Estimated by a model fitted to DFT

## CuAu(101) on GeO2(110) (rutile structure)
ML-predicted r2SCAN+rVV10 results
remark: this method failed a lab check: a work of adhesion's change between two substrates
reversible work per unit area to separate the interface into two free surfaces: 0.92 J/m²

## tetragonal Ti₅Se₄(100) on a tetragonal W₅Si₃(110) substrate
ML-predicted r2SCAN+rVV10 results
work per unit area to separate the interface into two free surfaces: 1.74 J/m²

## cubic LaMg₂(110) on a rhombohedral KSmS₂(101̄4) substrate
ML-predicted r2SCAN+rVV10 results
remark: this method failed a lab check: work of separation
work per unit area to separate the interface into two free surfaces: 1.05 J/m²

## Hf(0001) on rutile-type ZnF₂(110)
ML-predicted r2SCAN+rVV10 results
remark: this method failed a lab check: a work of adhesion's change between two substrates
reversible work per unit area to separate the interface into two free surfaces: 1.94 J/m²

## Pm-3n Nb3Sn(100) on Fd-3m SrPd2(100)
ML-predicted r2SCAN+rVV10 results
work per unit area to separate the interface into two free surfaces: 3.34 J/m²

## tetragonal YB₄(001) on a cubic Fe(110) substrate
ML-predicted r2SCAN+rVV10 results
work per unit area to separate the interface into two free surfaces: 3.5 J/m²

## C2/m NbAs2(20-1) on I41/a ZrGeO4(001)
ML-predicted r2SCAN+rVV10 results
remark: this method failed a lab check: work of separation
work per unit area to separate the interface into two free surfaces: 0.97 J/m²

## cubic La(111) on a hexagonal TiB₂(101̄2) substrate
ML-predicted r2SCAN+rVV10 results
work per unit area to separate the interface into two free surfaces: 3.52 J/m²